LiCs2ScF6 (Pc) was studied in ML-r²SCAN+SOC, where its spin-splitting coefficient α for conduction electrons equals 0.0708 eV Å.
CsKNaSrSb2 (Pm) was studied in ML-r²SCAN+SOC, where its spin-splitting coefficient α for conduction electrons equals 0.1082 eV Å.
ZnB2SiO6 (C2/c) was studied in ML-r²SCAN+SOC, where its spin-splitting coefficient α for conduction electrons equals 0.0000 eV Å.
C10H4Fe2O7Mo (P-1) was studied in ML-r²SCAN+SOC, where its spin-splitting coefficient α for conduction electrons equals 0.0000 eV Å.
Within ML-r²SCAN+SOC, Rb2ZnSnCl6 (P1) is found to have a spin-splitting coefficient α for conduction electrons of 0.1462 eV Å.
Within ML-r²SCAN+SOC, CsRbNaH3 (Imm2) is found to have a spin-splitting coefficient α for conduction electrons of 0.0902 eV Å.
Within ML-r²SCAN+SOC, Ba3MnNiBiH6 (P4/nmm) is found to have a spin-splitting coefficient α for conduction electrons of 0.0000 eV Å.
Within ML-r²SCAN+SOC, Mg3Y2P4 (Pnnm) is found to have a spin-splitting coefficient α for conduction electrons of 0.0000 eV Å.
Within ML-r²SCAN+SOC, Ba12NbV7Se24O8 (P-3m1) is found to have a spin-splitting coefficient α for conduction electrons of 0.0000 eV Å.
Li2MgHfS4 (C2/m) was studied in ML-r²SCAN+SOC, where its spin-splitting coefficient α for conduction electrons equals 0.0000 eV Å.
CsYI4 (C2/c) was studied in ML-r²SCAN+SOC, where its spin-splitting coefficient α for conduction electrons equals 0.0000 eV Å.
BaCa2(AsO4)2 (R-3) was studied in ML-r²SCAN+SOC, where its spin-splitting coefficient α for conduction electrons equals 0.0000 eV Å.
Within ML-r²SCAN+SOC, RbBeAcF6 (P21/m) is found to have a spin-splitting coefficient α for conduction electrons of 0.0000 eV Å.
Within ML-r²SCAN+SOC, K2UO4 (I4/mmm) is found to have a spin-splitting coefficient α for conduction electrons of 0.0000 eV Å.
Ba2BiSc11O20 (Cm) was studied in ML-r²SCAN+SOC, where its spin-splitting coefficient α for conduction electrons equals 0.2587 eV Å.
Tl2ZnF8 (C2/m) was studied in ML-r²SCAN+SOC, where its spin-splitting coefficient α for conduction electrons equals 0.0000 eV Å.